crystal, method, remark, unrelaxed work of separation [J/m2]
CaIn–a-HfO2 interface, ML-r²SCAN, a learned potential made the glass, 2.5
AlW–a-HfSiO4 interface, ML-r²SCAN, a learned potential made the glass, 1.2
crystalline Ta3V on amorphous ZrO2, ML-r²SCAN, a learned potential made the glass, 3.8
"crystalline Al3W–a-ZrO2 interface, interfacial oxygen 4.5 nm⁻²", ML-r²SCAN, a learned potential made the glass, 2.8
Ba3Pt–a-HfO2 interface, ML-r²SCAN, a learned potential made the glass, 2.1
Nb3Ge on amorphous Al2O3, ML-r²SCAN, a learned potential made the glass, 1.5
"AuOs–a-Al2O3 interface, interfacial oxygen 4.5 nm⁻²", ML-r²SCAN, a learned potential made the glass, 1.8
crystalline IrW–a-HfO2 interface, ML-r²SCAN, a learned potential made the glass, 2.9
Au3Mn–a-Al2O3 interface, ML-r²SCAN, a learned potential made the glass, 0.7
crystalline PdNb–a-ZrO2 interface, ML-r²SCAN, a learned potential made the glass, 3.1
crystalline Zn3HfC4 on amorphous Al2O3 with 7 O/nm² between them, ML-r²SCAN, a learned potential made the glass, 2.2
largely disordered Hf3La on amorphous HfO2 with 7 O/nm² between them, ML-r²SCAN, a learned potential made the glass, 3.3